Learned estimates of DFT results for known or invented materials (not simulated directly)

We ran ML-r²SCAN on Cs3SeCl (Pnma) and found that its electronic permittivity by r2SCAN is 3.10. We ran ML-r2SCAN+rVV10 on LiSn2As3 (Cc) (T = 300 K) and found that its isotopically pure lattice thermal conductivity is 8.1 W/(m K). When a tetragonal Rb2HgO2 (001)/trigonal Tm2O2S (0001) heterostructure, fit 3 is calculated with ML-r2SCAN+rVV10 with HSE06 band edges (remark: 4f levels left out), the valence offset (film less substrate) is 1.50 eV. When the IrSi (011) (MnP type)–CuPd (110) interface is calculated with ML-r2SCAN+rVV10 (remark: this method failed a lab check), the work of separation is 3.41 J/m². When Cd5Ga2O8 (R3m) is calculated with ML-r2SCAN+U, the bulk modulus is 116 GPa. We ran ML-r2SCAN with HSE06's shift on non-crystalline PbO–TeO2–Nb2O5–SiO2 (44.2 mol% PbO, 33.7 mol% TeO2, 16.3 mol% Nb2O5, 5.8 mol% SiO2) (remark: a learned potential made the glass; this method failed a lab check) and found that its predicted Tauc gap is 3.70 eV. When Y6FeSn6Rh (P4/mmm) is calculated with ML-r2SCAN, quasi-harmonic to first order, the mean linear thermal expansion at 300 K by r2SCAN is 12.6 10⁻⁶/K. When Y28Hf7Cu24Au7(0001) (R-3m) is calculated with ML-GGA-PBEsol, the work function is 3.08 eV. When the (010) surface plane of tungsten trioxide (WO3) (Pc) (from the bulk band edges) is calculated with ML-HSE, the ionization potential is 9.48 eV. We ran ML-r²SCAN on tantalum pentoxide (Ta2O5) (C2/m) (T = 300 K) and found that its isotopically pure lattice thermal conductivity is 10.5 W/(m K). We ran ML-r²SCAN on CeCoMg5 (P4/mmm) and found that its plasma frequency is 2.71 eV. We ran an ML model of the study of adsorption in HSE06 (starting from r2SCAN's structures) on the (001) surface of Ti4Si (C2/m) and found that its adsorption energy of H by HSE06 is -1.34 eV.